1. Sr5Al2Si2N8 (Pbcn), neutral Al vacancy, Al-rich: ML-DFT-r2SCAN formation energy 7.6 eV
2. C7H8BrCuNO (P-1): ML-DFT-HSE06 electronic permittivity 3.2
3. amorphous Si45W28Hf27 oxide: ML-r2SCAN+rVV10 (remark: a learned potential made the glass) density 4.8 g/cm³
4. LiGeSe2 (P-1): ML-DFT-r2SCAN bulk modulus 21 GPa
5. AgSc3O8 (C2/m): ML-r2SCAN+U hole mass 2.2 m_e
6. amorphous B45Al24Mg21Si10 oxynitride with 25% N: ML-r2SCAN+rVV10 (remark: a learned potential made the glass) Young's modulus 99 GPa
7. RuLaSb (Cmce), V_La (q = 0), La-rich growth conditions: ML-r2SCAN+rVV10 formation energy 3.8 eV
8. GaNb3(PO4)6 (R3): ML-DFT-r2SCAN static dielectric constant 10
9. Pd7Mg3In (P1): ML-DFT-r2SCAN plasma frequency 4.5 eV
10. melt-quenched amorphous Si0.65Bi0.35O1.825: ML-r2SCAN+rVV10 (remark: a learned potential made the glass) density 4.7 g/cm³
11. Ti/a-HfSiO4 gate stack: ML-DFT-r2SCAN (remark: a learned potential made the glass) unrelaxed work of separation 3.3 J/m²
12. Ca4Gd6Mg3Se2O14 (P-6): ML-DFT-HSE06 predicted band gap 3.5 eV
13. monolayer SnO on VN(100): ML-r2SCAN+rVV10 with HSE06 band edges (remark: this method failed a lab check) electron barrier 1.4 eV
14. Y3AsS6 (Cmc21), (131) surface: ML-r2SCAN+rVV10 surface energy 0.6 J/m²
15. Be5Au on CdZnTe2(110): ML-DFT-r2SCAN interface energy 1.0 J/m²
16. NaSc(GeO3)2 (R-3): ML-DFT-r2SCAN bulk modulus 82 GPa
17. Ti3Re2Au (P4/mmm): ML-DFT-r2SCAN shear modulus 76 GPa
18. In0.25Al0.75As0.875Sb0.125/GaAs, (001) orientation, at the in-plane lattice constant of AlP0.75Sb0.25: ML-HSE06 + SOC (remark: this method failed a lab check) electron barrier from the first layer into the second -0.1 eV
19. Tl6TcOsO14 (P42/mmc): ML-DFT-r2SCAN resistivity at 300 K 64 μΩ cm
20. PbTe2O4 (C2/c): ML-DFT-HSE06 electronic permittivity 4.6
21. Cu3Nb4O14 (P21/c), V_O (q = 0), O-rich growth conditions: ML-DFT-r2SCAN formation energy 0.6 eV
22. TiCoGe (P-62m), (30-32) surface: an ML model of the study of adsorption in HSE06 (starting from r2SCAN's structures) adsorption energy of H by HSE06 -1.1 eV
23. Mn3V2O8 (Cmce): ML-r2SCAN+U mean electron effective mass 7 electron masses
24. SrAg2SnTe2S2 (C2), for T = 300 K: ML-r2SCAN+rVV10 isotopically pure lattice thermal conductivity 0.4 W/(m K)
25. silver zinc tin sulfide (100) surface (P21/c), from the bulk band edges: ML-r2SCAN+rVV10 ionization potential 6.0 eV
26. Sr2BN2F (R-3m): ML-DFT-r2SCAN bulk modulus 66 GPa
27. LiNaTlSb (R3m): ML-r2SCAN+rVV10 hole mass 0.31 m_e
28. AlSi3N5 (P21/c), N_Si: ML-DFT-HSE06 (remark: further charges may be stable) transition level above valence band (0/-1) 2.7 eV
29. CuHg2AlSe4 (I-4), Li_Hg: ML-r2SCAN+rVV10 with HSE06 band edges (remark: further charges may be stable) transition level above valence band (0/-1) 0.0 eV
30. Bi2Ga4Se9 (P21/m): ML-r2SCAN, over all directions mean electron effective mass 0.4 electron masses
31. melt-quenched amorphous Ti0.82Ta0.18O2.09: ML-r2SCAN+rVV10 (remark: a learned potential made the glass) formation energy -3.2 eV/atom
32. olivine-type Mg2GeSe4, Sn_Mg: ML-r2SCAN with HSE06 band edges (remark: further charges may be stable) transition level above valence band (+1/0) 1.1 eV